Surrogate-model predictions

We ran ML-HSE06 on Cl on O's site next to interstitial F in rutile TiO2 (space group P42/mnm) and found that its neutral binding energy is 2.94 eV.